Estimated by a model fitted to DFT

formula, space group, case, method, remark, result
sapphire (Al₂O₃), -, Sb-Si pair (SbAl–SiAl), ML-HSE06, shallow levels aren't counted, E_CBM - E(+3/+1) 4.02 eV
monoclinic HfO2, P21/c, Br on O's site next to interstitial Co, surrogate HSE06, shallow levels aren't counted, E_CBM - E(-1/-2) 0.34 eV
zinc-blende SiGe, F-43m, "Co on Si's site next to Ta on Si's site, an ordered alloy", surrogate HSE06, shallow levels aren't counted, E_CBM - E(0/-1) 0.16 eV
ceria (CeO₂), Fm3̄m, Ti-Fe pair (Ti_Ce–Feᵢ), surrogate HSE06, shallow levels aren't counted, donor ionization energy (+1/0) 0.71 eV